# Values estimated by a neural network for materials that may not exist (not simulated directly)

ML-r2SCAN+rVV10 with HSE06 band edges run on Fe(110) on LiAlO2(100) (γ-LiAlO2 structure) finished: electron barrier = 2.34 eV